cubic Sn<sub>8</sub>Te<sub>2</sub>As<sub>6</sub>Os<sub>6</sub>Ru (310) (space group Im-3m) by ML-r2SCAN meta-GGA → surface energy 1.26 J/m2
rhombohedral Hf<sub>6</sub>InGe (10-14) (space group R-3) by ML-r2SCAN meta-GGA → work function 3.70 eV